Surrogate-model predictions for real and hypothetical materials.

At the ML-r2SCAN meta-GGA level, Sr3As2 (space group R-3c) shows an effective mass (holes) of 1.69 mₑ.
According to ML-RPBE, the (110) surface of Al3CaPt (space group No. 62) has an adsorption energy of atomic hydrogen at the GGA-RPBE level of -0.39 eV.
According to an ML model of a learned potential, germanium-selenium-sulfur glass (13 at.% Ge, 63 at.% Se and 24 at.% S) has a mass density ρm of 3.52 g cm⁻³.
At the ML-r2SCAN meta-GGA level, C3GaTm2W2 (space group No. 119) shows a heat of formation of -0.43 eV per atom.